Machine-learning estimates for real and hypothetical materials (not simulated directly)

ML-DFT-HSE06 predicts that Sr₃SeS₂ (#71) has a predicted band gap of 3.27 eV.
ML-DFT-HSE06 predicts that PbGdF₅ (#15) has a predicted band gap of 6.63 eV.
ML-DFT-HSE06 predicts that LiAgFeCl₄ (#161) has a predicted band gap of 3.62 eV.
ML-DFT-HSE06 gives MgCo₂Ge₃Ir₃S₁₀ (#4) a predicted band gap of 1.50 eV.
ML-DFT-HSE06 predicts that C7H5O (C2/c) has a predicted band gap of 3.34 eV.
ML-DFT-HSE06 gives RbP3 (P1) a predicted band gap of 2.35 eV.
ML-DFT-HSE06 gives PdIrVS₄ (#74) a predicted band gap of 0.00 eV.
ML-DFT-HSE06 predicts that ZnGa₈Sb₄Se₄S (#9) has a predicted band gap of 1.05 eV.